Q: What does ML-RPBE give for the (103) surface plane of orthorhombic AsGa2Se3 (Immm, #71)?
A: The vacuum work function is 4.63 eV.